At the ML-HSE06 level, Ho6IrO12 (R-3) shows a high-frequency dielectric constant of 4.67.